formula; space group; theory; result
orthorhombic LaIrPdGe5; Imm2, No. 44; ML-DFT-r2SCAN; absorption of a small sphere in water (700 to 1350 nm) 4.65 μm²/μm³
BaSr(CO3)F2; P63; ML-r2SCAN+U; gap slope with pressure 37 meV/GPa
hexagonal Hf2ZrCu6; P6/mmm, No. 191; ML-DFT-r2SCAN; Poisson ratio 0.330
triclinic Sr3RuO5; P-1, No. 2; ML-DFT-r2SCAN; lead of parallel spins over the best other order -1 meV per magnetic atom
tetragonal Fr2HgO2; I4/mmm, No. 139; ML-DFT-r2SCAN; density 7.53 g/cm³
Ca2Hf12Mn15Al6Zn5; Pmm2; ML-DFT-r2SCAN; absorption of a small sphere in water (700 to 1350 nm) 4.55 μm²/μm³
CuB2W4O16; P-1; ML-DFT-HSE06; reflectance below the gap 0.116
cubic LaZnGa3; Pm-3m, No. 221; ML-DFT-r2SCAN; reflectance (450 nm) 66.5 %
tetragonal Zr8PS11; I4/m, No. 87; ML-DFT-r2SCAN; interband ε2 (0.5 eV) 27.0
ScV3; Imm2; ML-DFT-r2SCAN; transverse sound speed 2.63 km/s
cubic Cs2KLaF6; Fm-3m, No. 225; ML-r2SCAN shifted to the HSE06 gap with spin–orbit coupling; Abbe number 80
orthorhombic LuSn; Cmcm, No. 63; ML-DFT-r2SCAN; interband ε2 (1.5 eV) 13.9